# Learned estimates of DFT results for real and hypothetical materials (not simulated directly)

| Formula | Space group | System | Theory | Remark | Result |
|---|---|---|---|---|---|
| ReRh2 | Immm | - | ML-r2SCAN | - | B_0 329 GPa |
| amorphous Ti0.7Nd0.3O1.85 on GaN | - | - | ML-r2SCAN with hybrid band edges | a learned potential made the glass; this method failed a lab check; 4f levels left out | ΔE_c (Ti0.7Nd0.3O1.85 relative to GaN) 0.92 eV |
| C12H18Cl4N2 | P1 | - | ML-HSE06 | - | ε_∞ 2.66 |
| C4H9O3ReS | P212121 | Br_S | ML-r2SCAN with HSE06 band edges | further charges may be stable | ε(+1/0) − E_v 1.79 eV |
| Zn3Cd5Ni2Se10 (10-2) surface | P21 | from the bulk band edges | ML-r2SCAN+rVV10 | - | ionization potential (IP) 5.62 eV |
| MgGe4O9 | P321 | - | ML-HSE06 | without LO-TO splitting | highest-frequency Γ mode without LO–TO splitting 944 cm-1 |
| nickel arsenide/zinc oxide (000-1) stack | - | - | ML-r2SCAN | - | specific interfacial energy 1.28 J/m^2 |
| CdIn2Te2Se2 | C2 | - | ML-r2SCAN+rVV10 | - | predicted band gap 1.17 eV |